Surrogate-model predictions

film of cubic Ca(100) on orthorhombic K₂PtS₂(001) by ML-r2SCAN+rVV10 (remark: this method failed a lab check: work of separation) => ideal work of separation 0.54 J/m²
film of cubic RhSi(100) on cubic Ir(111) by ML-r2SCAN+rVV10 => ideal work of separation 4.02 J/m²
P21/m Nb2Se3(10-1) on I4/mcm W5Si3(101) by ML-r2SCAN+rVV10 => ideal work of separation 1.62 J/m²
P6/mmm ThNi2(10-10) on P-3m1 Co2AlSi2(0001) by ML-r2SCAN+rVV10 => ideal work of separation 4.63 J/m²
film of orthorhombic Nb₂B₃(111) on α-V₃S(110) by ML-r2SCAN+rVV10 => ideal work of separation 3.92 J/m²
film of delafossite PtCoO₂(011̄2) on antiperovskite Ti₃InN(100) by ML-r2SCAN+rVV10 => ideal work of separation 3.77 J/m²
film of orthorhombic InGaN₂(010) [wurtzite (10-10)] on tetragonal SrMoO₄(101) by ML-r2SCAN+rVV10 => ideal work of separation 0.82 J/m²
film of tetragonal Pd₄S(001) on monoclinic Ni₃Sn₄(100) by ML-r2SCAN+rVV10 => ideal work of separation 3.56 J/m²
film of bcc Mo(110) on NaCl-type HoS(100) by ML-r2SCAN+rVV10 => ideal work of separation 2.31 J/m²
film of orthorhombic PtSi(101) on hexagonal Mo₂GaC(101̄0) by ML-r2SCAN+rVV10 => ideal work of separation 1.91 J/m²
film of bcc V(110) on α-Th(111) by ML-r2SCAN+rVV10 => ideal work of separation 3.13 J/m²
film of cubic ScAs(100) on cubic FeNi₃(100) by ML-r2SCAN+rVV10 => ideal work of separation 2.8 J/m²
film of tetragonal Mo₃B₂(100) on monoclinic BiVO₄(111̄) by ML-r2SCAN+rVV10 (remark: this method failed a lab check: work of separation) => ideal work of separation 2.28 J/m²
film of D022 NbGa₃(001) on tetragonal Hf₅Te₄(110) by ML-r2SCAN+rVV10 => ideal work of separation 1.61 J/m²
film of fcc Pt(110) on cubic V₃Sb(110) by ML-r2SCAN+rVV10 => ideal work of separation 6.97 J/m²
film of tetragonal CdSiAs₂(110) on cubic Na₂Se(111) by ML-r2SCAN+rVV10 => ideal work of separation 0.28 J/m²
film of tetragonal AgYTe₂(001) on SiO₂(110) [I4̄2d] by ML-r2SCAN+rVV10 => ideal work of separation 1.36 J/m²
film of cubic MgAu(111) on trigonal Ni₂In₃(011̄1) by ML-r2SCAN+rVV10 => ideal work of separation 1.95 J/m²
film of bcc Cs(110) on orthorhombic PdGe(101) by ML-r2SCAN+rVV10 => ideal work of separation 1.12 J/m²
film of cubic RbCaF₃(110) on orthorhombic Rb₂PtS₂(011) by ML-r2SCAN+rVV10 => ideal work of separation 0.54 J/m²
Pm-3m YPt3(100) on P4/mbm Mo3B2(110) by ML-r2SCAN+rVV10 => ideal work of separation 5.24 J/m²
Zr-terminated CaZrO₃(010) (orthorhombic perovskite type)–Hf(0001) interface by ML-r2SCAN+rVV10 (remark: this method failed a lab check: a work of adhesion's change between two substrates) => ideal work of separation 2.18 J/m²
I4/mmm In(101) on Pbcn Rh2S3(001) by ML-r2SCAN+rVV10 (remark: this method failed a lab check: work of separation) => ideal work of separation 1.57 J/m²
film of chalcopyrite CuAlTe₂(103) on hexagonal MoTe₂(0001) by ML-r2SCAN+rVV10 => ideal work of separation 0.2 J/m²